In place of calculations or measurements, all entries below give a machine-learned model's estimate of what the named method would yield. Some random noise has been added.

In the ML-predicted HSE06 description of interstitial Cu next to interstitial W in bixbyite In2O3 (Ia-3), the pair binding energy (energy cost of separating the pair) for neutral pair from neutral constituents is 0.1 eV.
For interstitial Hf next to interstitial Ni in β-Ga2O3 (C2/m), the ML-predicted HSE06 pair binding energy (energy released on pairing) for neutral defects is -0.3 eV.
Entry for a platinum interstitial defect next to a hydrogen interstitial defect in 2H-tungsten diselenide (P6$_{3}$/mmc): ML-predicted HSE06 binding energy (positive if they attract) (between neutral defects) = about 1.09 eV.
As for the F–Sb complex (F(i)–Sb(Se)) in cubic ZnSe, the binding energy (positive if they attract) (between neutral defects) with ML-predicted HSE06 comes out at 1.33 eV.
The entry for niobium in an interstitial position next to a gold atom occupying a nitrogen lattice site in sinoite (disilicon dinitride oxide) records the ML-predicted HSE06 binding energy of the complex (isolated defects minus complex) for neutral pair from neutral constituents as 2.2 eV.
Here the binding energy E$_{b}$ (isolated defects minus complex) for neutral pair from neutral constituents for the N$_\text{i}$-Zn$_\text{i}$ complex in aluminum nitride is given by ML-predicted HSE06 as 3.5 eV.
What does ML-predicted HSE06 give for the association energy (energy released on pairing, with all species neutral) of a single Ca atom replacing W with N at a site normally held by S as its nearest neighbour in 1L-WS2? 0.6 eV.
ML-predicted HSE06 | Ge on Sc's site next to interstitial Pd in cubic Sc2O3 (Ia-3) | binding energy Eb for neutral pair from neutral constituents (positive = bound) | 1.7 eV
For a defect pair in 1L-MoSe2 with one S atom adsorbed on the sheet next to Zr on the Mo sublattice, the ML-predicted HSE06 binding energy (separated minus paired, all defects neutral) is 1.03 eV.
The ML-predicted HSE06 functional places the pair binding strength (energy by which the neutral pair lies below its separate neutral constituents) for O on the Mo sublattice adjacent to an extra B atom on the monolayer in 1L-MoTe2 at about 1.9 eV.
The ML-predicted HSE06 prediction for the complex binding energy (neutral pair from neutral constituents, isolated defects minus complex) of H on O's site next to interstitial H in monoclinic ZrO2 (P21/c) is about 2.30 eV.
Within the ML-predicted HSE06 approximation, the binding energy Eb for neutral pair from neutral constituents (isolated defects minus complex) for the manganese–tungsten complex (Mn_i–W_i) in corundum (Al2O3) takes the value about 0.2 eV.
